Estimates, from a fitted model

Columns: ML-estimated energy gap [eV]; ML-estimated bulk modulus [GPa]; ML-estimated formation enthalpy [eV/atom]; ML-estimated Debye θ [K]
Eu6LuRu4O22: 1.40 128 -2.42 360
Ba4Ge3Br2O9: 4.58 56 -2.59 270
Hg4GeS6Zn0.0035Cd0.0015: 1.83 40.7 -0.29 170
MgBe2Sb2: 0.58 56 -0.17 320
AgBaGeNaS4 [C2]: 2.65 39.0 -1.15 230
Ga0.6In1.4Te3: 1.05 26.8 -0.48 170
TeSeCl2N2O [Pbca]: 2.67 14.0 -0.21 160
Nb9TaO25: 3.46 143 -2.85 440
CeSeF: 2.07 86 -3.23 300
Cu1.66Bi0.34O: 1.43 76 -0.62 190
PBi24O41: 3.09 62 -1.32 230
CuInSe1.8S0.2 [I-42d]: 0.98 58 -0.52 230
BiCr4LiO14 [I4]: 1.97 38.6 -1.67 300
Sb0.6Bi0.4SeI: 1.45 22.5 -0.31 130
Nd2Ba3Sb3O11: 3.22 63 -2.69 280
Sc2CdO4: 4.60 171 -3.20 490
BaAg1.94Cu0.06GeS4: 2.06 45.6 -0.91 210
NaLaCdSe3 [Cmcm]: 2.47 34.9 -1.50 200
Ga1.96Cu0.04O3: 4.67 189 -2.24 560
CdNd2S4: 2.36 70 -1.88 240
Dy4Ti(SO)4: 0.96 101 -3.03 330
YbCd1.2Mg0.8Bi2: 0.03 41.0 -0.47 150
AgAlS6F2: 2.45 20.5 -0.90 230
Ca2Pb2B4O10 [P21/c]: 4.11 68 -2.53 360
Ir3VSr4O12: 0.39 154 -2.14 350
Ir2Mo2InNaO10: 1.79 91 -1.60 320
CrS2N6: 2.46 16.7 0.38 280
Na0.98Li0.02NdGeS4: 3.09 35.3 -1.42 250
W0.7S0.3O2: 2.24 62 -1.91 290
Mg2RbBBr2O3: 6.60 28.1 -2.52 240
CuScEuSe3: 1.40 55 -1.66 240
KLi2Sb: 1.49 21.3 -0.64 270